{"formula": "Zr2CoPt", "sg": "P4/mmm", "xc": "ML-r2SCAN", "absorptive part ε2 of the complex permittivity for 633 nm light": 15.9}
{"formula": "CuPtTi", "sg": "P4/nmm", "xc": "ML-r2SCAN", "cohesive energy [eV per atom]": 5.39}
{"formula": "RbNaS2O7", "sg": "Pc", "xc": "ML-r2SCAN", "frequency of the highest polar LO mode [cm^-1]": 1339}
{"formula": "Ag2KBr3", "sg": "I4/mmm", "xc": "ML-r2SCAN", "r2SCAN Eg w/o SOC [eV]": 1.65}
{"formula": "Co4SrO10", "sg": "P-1", "case": "neutral strontium vacancy defect, Sr-rich limit", "xc": "ML-r²SCAN+U", "change in net magnetic moment [μB]": 0.39}
{"formula": "Nb6Cr2C3N5", "sg": "Pm", "xc": "ML-r2SCAN", "F_vib including zero-point energy at 298 K [meV atom⁻¹]": 51}
{"formula": "MnThS3", "sg": "Cmcm", "case": "at 300 K", "xc": "ML-r²SCAN+rVV10", "frequency at which the normalised accumulated lattice thermal conductivity reaches 50% [cm^-1]": 44.3}
{"formula": "K2IO2Cl", "sg": "R-3m", "xc": "ML-r²SCAN+rVV10", "effective mass of electrons along the crystallographic c axis [m₀]": 1.33}
{"formula": "La4SrO7", "sg": "Pmn2_1", "case": "(110) facet, from the bulk band edges", "xc": "ML-HSE06", "CBM depth below vacuum [eV]": 0.07}
{"formula": "CoBi3O7", "sg": "Ama2", "xc": "ML-r²SCAN+U", "total intensity of the IR-active modes [km/mol]": 9859}
{"formula": "Bi2ZnGa", "sg": "I-42d", "xc": "ML-LDA", "ρ_calc [g/cm^3]": 7.81}
{"formula": "In0.0625Ga0.9375As0.5625Sb0.4375/Al0.0625Ga0.9375As on GaAs0.4375P0.5625(001)", "xc": "ML-HSE06+SOC", "estimated energy gap of In0.0625Ga0.9375As0.5625Sb0.4375 [eV]": 0.68}
{"formula": "Rh4Mg3Ge", "sg": "I4/mmm", "xc": "ML-r2SCAN", "magnetic moment per atom [μB/atom]": 0.000}
{"formula": "Ba2BeSb2", "sg": "Ibam", "case": "(130) surface", "xc": "ML-r²SCAN+rVV10", "estimated forbidden gap width at the crystal surface [eV]": 0.69}
{"formula": "CoY4Ge12", "sg": "Im-3m", "xc": "ML-r2SCAN", "Young's modulus E [GPa]": 117}
{"formula": "LaCuNb2O7", "sg": "I-4m2", "xc": "ML-r2SCAN", "largest magnetic moment from the spin density integrated over an atomic sphere [μB]": 0.50}
{"formula": "Pt7PdBi2Mg6", "sg": "P1", "xc": "ML-r2SCAN", "width of the energy range where the principal components of Re ε differ in sign [eV]": 0.000}
{"formula": "Y4SbTe2S", "sg": "P2/m", "xc": "ML-r²SCAN+rVV10", "cohesive energy including spin-orbit coupling [eV per atom]": 5.15}
{"formula": "Ga3RhMg3", "sg": "C2/m", "xc": "ML-r2SCAN", "absorption cross section per unit volume of a small sphere in water from 400 to 700 nm [μm²/μm³]": 15.2}
{"formula": "Rb3Cd2Cl7", "sg": "I4/mmm", "xc": "ML-r²SCAN+rVV10 shifted to the HSE06 gap", "n (E ∥ c, λ = 589 nm)": 1.73}
{"formula": "Ti4SeSi", "sg": "P4/mcc", "xc": "ML-r2SCAN", "Im ε_inter at ħω = 0.75 eV": 43.1}
{"formula": "Sc3ZrRu4", "sg": "R-3m", "xc": "ML-r2SCAN", "Im ε_inter at ħω = 2 eV": 14.3}
{"formula": "Pt4OS3", "sg": "P-4m2", "xc": "ML-r2SCAN", "maximum longitudinal piezoelectric voltage coefficient [mV m/N]": 11}
{"formula": "SnAg2RaS4", "sg": "I222", "xc": "ML-r²SCAN+rVV10", "F_vib including zero-point energy at 100 K [meV atom⁻¹]": 20.3}